Crystal; Symmetry; Case; Theory; Result
Na2CdO2 (sodium cadmium oxide); I4/mmm; -; ML-DFT (r2SCAN); predicted band gap E_g 1.4 eV
Nd7Sc8ThO24 (neodymium scandium thorium oxide); Pm; -; ML-DFT (r2SCAN); G-modulus 82 GPa
SrSiN2; I-42d; (110) facet; ML-DFT (r2SCAN); VBM depth below vacuum 3.9 eV
NaMgSbTe3; P3m1; -; ML-r2SCAN+rVV10; heat of formation -0.7 eV/atom